Surrogate-model predictions

Compound  Space group  System  Theory  Remark  Transition level above valence band (+3/+2) [eV]
HfO2  Pca21  nearest-neighbour configuration of Y substituting for Hf and an interstitial N atom  ML-HSE06  shallow levels aren't counted  0.64